# Surrogate-model predictions

Calculations on a (010) slab of Al4GaN5 (space group Cmc21) with ML-DFT (r2SCAN) yield a VBM depth below vacuum of 5.88 eV.

With ML-r2SCAN+rVV10, we obtain for the (010) surface of C4H8GeO8 (space group P21/c) a VBM depth below vacuum of 6.87 eV.